Machine-learning estimates for possibly hypothetical materials:

[ML-r2SCAN meta-GGA] Sr2AgO2Cl (space group Imm2): electron effective mass m* = 0.56 m_0
[ML-r2SCAN meta-GGA] OsTa2 (space group Cmcm): intraband plasma frequency = 4.63 eV
[ML-r2SCAN meta-GGA] Ni3Be2RaO6 (space group R-3m), paired Ni-on-Be and Be-on-Ni antisites, charge: 0: formation energy of a pair of neighbouring anti-site defects = 1.36 eV
[ML-r2SCAN with HSE06 band edges] Y in contact with N-terminated diamond(110) (remark: this method failed a lab check): Schottky barrier to the conduction band = 2.74 eV
[ML-r2SCAN meta-GGA] Sc8Ni2B6Ir9 (space group C2/m): intrinsic resistivity at 300 K = 50 uOhm cm
[ML-r2SCAN meta-GGA] Ta2Ti4Sc2N7 (space group P-3m1): formation enthalpy = -1.80 eV atom⁻¹
[ML-r2SCAN meta-GGA] a-Mg0.62Si0.31Ti0.07O0.748N0.421 (remark: a learned potential made the glass): estimated energy gap including band tails = 2.65 eV
[ML-HSE06 hybrid DFT] CrZn2AlCaN7 (space group Pc): high-frequency dielectric constant = 6.33
[ML-r2SCAN+rVV10 with HSE06 band edges] ZnSr2SiS5 (space group P4/nmm), Si_Zn, Δμ at the growth limit of lowest defect ΔHf (remark: further charges may be stable): defect formation energy at mid-gap = 1.15 eV
[ML-r2SCAN+rVV10 with HSE06 band edges] 1L-arsenene supported on NiSi2(111) (remark: this method failed a lab check): Schottky barrier to the conduction band = 0.75 eV
[ML-r2SCAN+U] MoHgPuRb3O8 (space group Cc), (010) face: valence band maximum below the vacuum level = 4.77 eV
[ML-r2SCAN+D3] amorphous As14Sb7Si65Se14 (remark: a learned potential made the glass): E_form = -0.19 eV atom⁻¹
[ML-r2SCAN+rVV10] P63/mmc C(0001) on P6322 BaAl2O4(0001) (remark: this method failed a lab check): separation work = 0.35 J/m^2
[ML-r2SCAN meta-GGA] PbSbO2I (space group P-1): r2SCAN electronic dielectric constant = 5.73
[ML-r2SCAN+rVV10] amorphous Ti38Nb32Si30 oxide (remark: a learned potential made the glass): elastic modulus = 76 GPa
[ML-r2SCAN meta-GGA] Ga4Cu3Sc2 (space group Cmce), (110) face: E_vac − EF = 4.18 eV